Surrogate-model predictions

Q: What does surrogate r2SCAN+rVV10 give for the ThRh<sub>3</sub> (100) [Pm-3m]/Li<sub>2</sub>S (110) [Fm-3m] interface (remark: this method failed a lab check: work of separation)?
A: The work of separation W<sub>sep</sub> is 1.83 J m-2.

Task: estimate the surrogate r2SCAN+rVV10 result for the IrO<sub>2</sub> (101) [P4<sub>2</sub>/mnm]/TiRu (100) [Pm-3m] interface.
Answer: work of separation W<sub>sep</sub> 5.81 J m-2

Q: What does surrogate r2SCAN+rVV10 give for the Co<sub>2</sub>AlSi<sub>2</sub> (0001) [P-3m1]/HfSi (001) [Pnma] interface?
A: The work of separation W<sub>sep</sub> is 3.61 J m-2.

Task: estimate the surrogate r2SCAN+rVV10 result for the Ta<sub>4</sub>N<sub>5</sub> (100) [I4/m]/Zr<sub>5</sub>Al<sub>3</sub>C (0001) [P6<sub>3</sub>/mcm] interface.
Answer: work of separation W<sub>sep</sub> 3.17 J m-2

Task: estimate the surrogate r2SCAN+rVV10 result for the Ta (110) [Im-3m]/YAg (110) [Pm-3m] interface.
Answer: work of separation W<sub>sep</sub> 2.96 J m-2

Q: What does surrogate r2SCAN+rVV10 give for Fm-3m MgO(100) on I-42d AgInSe2(110)?
A: The work of separation W<sub>sep</sub> is 0.35 J m-2.

Task: estimate the surrogate r2SCAN+rVV10 result for the SiS<sub>2</sub> (110) [Ibam]/YOF (01-12) [R-3m] interface.
Answer: work of separation W<sub>sep</sub> 0.2 J m-2

Task: estimate the surrogate r2SCAN+rVV10 result for the Cu (110) [Fm-3m]/AlInP<sub>2</sub> (100) [P-4m2] [zincblende (110)] interface (remark: this method failed a lab check: work of separation).
Answer: work of separation W<sub>sep</sub> 1.84 J m-2

Task: estimate the surrogate r2SCAN+rVV10 result for the Sc<sub>5</sub>Si<sub>3</sub> (0001) [P6<sub>3</sub>/mcm]/KNdTe<sub>2</sub> (0001) [R-3m] interface (remark: this method failed a lab check: work of separation).
Answer: work of separation W<sub>sep</sub> 0.72 J m-2

Q: What does surrogate r2SCAN+rVV10 give for the Ge<sub>2</sub>ON<sub>2</sub> (110) [Cmc2<sub>1</sub>]/MoS<sub>2</sub> (0001) [R3m] interface?
A: The work of separation W<sub>sep</sub> is 0.35 J m-2.

Task: estimate the surrogate r2SCAN+rVV10 result for Sr(111) on TaN-ended TaN(10−11) (tungsten carbide structure) (remark: this method has passed no lab check, and failed one on pairs that react).
Answer: work of separation W<sub>sep</sub> 2.2 J m-2

Task: estimate the surrogate r2SCAN+rVV10 result for the RhSi (100) [P2<sub>1</sub>3]/Mo (110) [Im-3m] interface.
Answer: work of separation W<sub>sep</sub> 4.27 J m-2

Task: estimate the surrogate r2SCAN+rVV10 result for TiC (001) covered by Pd (001) (remark: this method has passed no lab check, and failed one on pairs that react).
Answer: work of separation W<sub>sep</sub> 2.92 J m-2

Task: estimate the surrogate r2SCAN+rVV10 result for the Hf<sub>2</sub>S (0001) [P6<sub>3</sub>/mmc]/RbSmO<sub>2</sub> (10-11) [R-3m] interface (remark: this method failed a lab check: work of separation).
Answer: work of separation W<sub>sep</sub> 0.95 J m-2

Q: What does surrogate r2SCAN+rVV10 give for the LaRh<sub>2</sub> (100) [Fd-3m]/CdP<sub>2</sub> (100) [Pna2<sub>1</sub>] interface (remark: this method failed a lab check: work of separation)?
A: The work of separation W<sub>sep</sub> is 2.26 J m-2.

Q: What does surrogate r2SCAN+rVV10 give for the Co (111) [Fm-3m]/Nb<sub>3</sub>Sn (111) [Pm-3n] interface?
A: The work of separation W<sub>sep</sub> is 3.65 J m-2.